Surrogate-model predictions

Calculations on a C substitutional neighboring vanadium at an interstitial site in diamond cubic Si [Fd-3m] with ML-estimated HSE06 (remark: shallow levels aren't counted) yield an E(+/2+) - E_VBM of 0.32 eV. With estimated HSE06, we obtain for one Ba atom in place of a host In atom adjacent to the Sn-on-Ga substitution in InGaZnO4 [P2/m] (an ordered alloy) (remark: shallow levels aren't counted) a +2/+1 level, VBM-referenced of 0.22 eV. With ML-HSE06, we obtain for the 1NN complex of one I atom in place of a host O atom with a vacant O site in litharge-type SnO (remark: shallow levels aren't counted) a transition level above valence band (+3/+1) of 0.06 eV. With ML-estimated HSE06, we obtain for Si occupying one Zn site and substitutional Si on the Te site on neighbouring sites in zinc-blende ZnTe (remark: shallow levels aren't counted) a ε(+2/0) referenced to the valence band edge of 0.07 eV. With ML-HSE06, we obtain for substitutional Ag on the Hf sublattice next to an extra, interstitial Be atom in monoclinic HfO2 [P21/c] (remark: shallow levels aren't counted) a transition level above valence band (+2/+1) of 0.28 eV. Calculations on Sr on In's site next to interstitial Be in bixbyite In2O3 with surrogate HSE06 (remark: shallow levels aren't counted) yield a thermodynamic +2/+1 level above the valence band of 0.02 eV. With ML-HSE06, we obtain for the nearest-neighbour pair of As substituting for O and the F_i defect in monoclinic ZrO2 (remark: shallow levels aren't counted) a ε(+5/+4) − E_V of 0.52 eV. Calculations on the complex formed by Be substituting for Si and vanadium substituting for Si in 4H-silicon carbide with ML-HSE06 hybrid DFT (remark: shallow levels aren't counted) yield a transition level ε(−/2−) measured from the VBM of 1.96 eV. With estimated HSE06, we obtain for a Ta_Ce substitution next to an extra, interstitial chromium atom in ceria (CeO2) [Fm-3m] (remark: shallow levels aren't counted) a thermodynamic charge transition level (+4/+3) from the valence band of 1.8 eV. Calculations on the Sr_Ga substitutional defect in the first coordination shell of Zn on the Ga sublattice in zinc-blende GaAs [F-43m] with estimated HSE06 (remark: shallow levels aren't counted) yield a thermodynamic charge transition level (0/-1) from the valence band of 0.27 eV. With estimated HSE06, we obtain for the nearest-neighbour configuration of Li at a site normally held by Zr and Li on the Si sublattice in zircon, ZrSiO4 (remark: shallow levels aren't counted) a transition level above valence band (-4/-6) of 3.38 eV. Calculations on Ba replacing a Ga atom paired with a F interstitial in wurtzite GaN with estimated HSE06 (remark: shallow levels aren't counted) yield a transition level for -1/-2 relative to the VBM of 1.75 eV. With estimated HSE06, we obtain for the first-neighbour pair formed by the Nb_Si substitutional defect and the Ta_Si substitutional defect in β-Si3N4 (remark: shallow levels aren't counted) a transition level for 0/-1 relative to the VBM of 4.16 eV. With ML-HSE06, we obtain for the C_i-F_i complex in quartz (SiO2) [P3221] (remark: shallow levels aren't counted) a ε(0/-1) − E_V of 4.89 eV. Calculations on a nearest-neighbor pair of interstitial Cl and substitutional As on the C sublattice in C [Fd-3m] with ML-predicted HSE06 (remark: shallow levels aren't counted) yield a E(0/-1) − E_VBM of 5.1 eV. Calculations on the first-neighbour pair formed by a single P atom replacing Zn and substitutional Zr on the Zn site in zinc-blende ZnS [F-43m] with ML-predicted HSE06 (remark: shallow levels aren't counted) yield a transition level above valence band (+3/+1) of 1.45 eV.